Values estimated by a neural network (not simulated directly)

formula; space group; case; method; lattice thermal conductivity (kL) [W m⁻¹ K⁻¹]
OSZn2; I-42d; at 300 K; ML-r2SCAN; 20.9
ordered Mg0.5Zn0.5CN2; P21; at 300 K; ML-r2SCAN; 6.0
Ni17O16; R3m; at 300 K; ML-r2SCAN+U; 10.7
Mg8TeS7; F-43m; at 300 K; ML-r2SCAN; 12.5
CaF6Ge; R-3; at 300 K; ML-r2SCAN; 1.68
RbS2Sc; P63cm; at 300 K; ML-r2SCAN; 3.9
CaO4SiSr; Pnma; at 300 K; ML-r2SCAN; 4.9
La2S2Se; Immm; at 300 K; ML-r2SCAN+rVV10; 5.1